Values estimated by a neural network for known or invented materials (not simulated directly)

We ran ML-DFT-r2SCAN on amorphous Se60Sr40 oxynitride with 36% N (remark: a learned potential made the glass) and found that its estimated band gap Eg including band-tail states is 2.48 eV.
We ran ML-DFT-r2SCAN on SiO2-Al2O3-TiO2 glass (molar ratio 77.4:19:3.6) (remark: a learned potential made the glass) and found that its estimated band gap Eg including band-tail states is 3.61 eV.